Machine-learning estimates, not calculations

ferroelectric orthorhombic HfO2, nearest-neighbor pair of selenium in place of one oxygen atom and molybdenum replacing a hafnium atom | surrogate HSE06 | fixed-charge binding energy for Mo_Hf(-5) + Se_O(-1) → Mo_Hf–Se_O(-6) 0.96 eV
diamond-cubic Ge [Fd-3m], Al on Ge's site next to Ta on Ge's site | ML-estimated HSE06 | binding energy of the 0 complex 0.34 eV
ceria (CeO2) [Fm-3m], single Ti atom replacing Ce and Ni occupying one Ce site side by side | ML-predicted HSE06 | binding energy for Ni_Ce(-2) + Ti_Ce(0) → Ni_Ce–Ti_Ce(-2) 0.4 eV
bixbyite In2O3, one H atom in an interstitial position and a single Mn interstitial on neighbouring sites | ML-predicted HSE06 | neutral binding energy 0.26 eV
HfZrO4 [Pc], Lu_Hf-S_O complex, an ordered alloy | estimated HSE06 | Fermi-level-dependent binding energy at the host's own trapped hole's level 1.15 eV
diamond, Be_i-H_i complex | surrogate HSE06 | binding energy evaluated at the valence band's top -0.18 eV
α-quartz SiO2, nearest-neighbor pair of Se in place of one O atom and a Hf_Si substitution | ML-predicted HSE06 | binding energy of the -2 complex 1.17 eV
β-Ga2O3, I on O's site next to a vacancy of O | ML-HSE06 | complex binding energy, I_O(+1) + v_O(0) → I_O–v_O(+1) 0.57 eV